Compound & Theory & Remark & Φ$_{Bn}$ [eV] \\
\hline
NbS$_{2}$/1L-MoSi$_{2}$N$_{4}$ contact & ML-r2SCAN+rVV10 with HSE06 band edges & this method failed a lab check & 2.00 \\
NbS$_{2}$/1L-BiOBr contact & ML-r2SCAN+rVV10 with HSE06 band edges & this method failed a lab check & 1.37 \\
In(101)/1L-BiOCl contact & ML-r2SCAN+rVV10 with HSE06 band edges & this method failed a lab check & -0.31 \\
As(01$\bar{1}$2)/1L-WS$_{2}$ contact & ML-r2SCAN+rVV10 with HSE06 band edges & this method failed a lab check & 0.65 \\
monolayer α-In2Se3 (octahedral In down) on Ni(100) & ML-r2SCAN+rVV10 with HSE06 band edges & this method failed a lab check & 0.02 \\
Ru(10$\bar{1}$1)/1L-BiOCl contact & ML-r2SCAN+rVV10 with HSE06 band edges & this method failed a lab check & -0.31 \\
Cd(0001)/1L-GeSe contact & ML-r2SCAN+rVV10 with HSE06 band edges & this method failed a lab check & 0.67 \\
Au(110)/1L-HfSe$_{2}$ contact & ML-r2SCAN+rVV10 with HSE06 band edges & this method failed a lab check & 0.23 \\
Re(10$\bar{1}$0)/1L-MoSi$_{2}$N$_{4}$ contact & ML-r2SCAN+rVV10 with HSE06 band edges & this method failed a lab check & 0.23 \\
Y(10$\bar{1}$0)/1L-SnO contact & ML-r2SCAN+rVV10 with HSE06 band edges & this method failed a lab check & 1.75 \\
HfTe$_{2}$/1L-PtTe$_{2}$ contact & ML-r2SCAN+rVV10 with HSE06 band edges & this method failed a lab check & 0.85 \\
TiN(100)/1L-ZrSe$_{2}$ contact & ML-r2SCAN+rVV10 with HSE06 band edges & this method failed a lab check & 0.18 \\